Estimates, from a fitted model

For each compound: ML-estimated band gap E_g [electron volts]; ML-estimated formation enthalpy [eV/atom]; ML-estimated thermal conductivity [W m⁻¹ K⁻¹]; ML-estimated shear modulus [gigapascals]; ML-estimated bulk modulus [GPa]
RbKNbS₃ 1.76 -1.38 0.99 11.8 23
La8Sb2O15 3.57 -3.28 1.63 42.6 100
K2In2.99Ga0.01CuSe6 1.61 -0.86 0.83 12.8 27
Bi₁.₂₂Sb₀.₇₈Te₃ 0.15 -0.14 1.24 19.3 38
TaH₆SN₃ (space group Pbca) 3.39 -0.41 2.32 11.8 18
LiPO₂.₄Se₀.₆ 4.87 -2.21 2.71 17.3 28
Sr₃ZnRhS₆ 1.68 -1.59 1.07 29.9 64
GaAs₀.₀₄Sb₀.₉₆ (space group F-43m) 0.65 -0.22 16.3 33.8 56